Estimated by a model fitted to DFT

Formula & Theory & Remark & Work of separation W_sep [J/m^2] \\
\hline
Li(110) deposited on NiSi(210) & surrogate r²SCAN+rVV10 & this method has passed no lab check, and failed one on pairs that react & 2.4 \\
Re(0001) deposited on Ni2Si(100) & surrogate r²SCAN+rVV10 & this method has passed no lab check, and failed one on pairs that react & 4.44 \\
Fm-3m Ir2P(110) on Fm-3m Ag(110) & surrogate r²SCAN+rVV10 & - & 2.72 \\
Bi4Se3(0001) deposited on YPt2(111) & surrogate r²SCAN+rVV10 & - & 2.48 \\
Zr3Al3C5(0001) deposited on HoTl(111) & surrogate r²SCAN+rVV10 & - & 2.15 \\
ZrTe3(001) deposited on ScRh3(100) & surrogate r²SCAN+rVV10 & - & 2.17 \\
CrN(100) deposited on BaZrO3(100) & surrogate r²SCAN+rVV10 & - & 2.61 \\
P4/mmm TiAlN2(001) [rock salt (100)] on R-3m PtTe(0001) & surrogate r²SCAN+rVV10 & - & 1.48 \\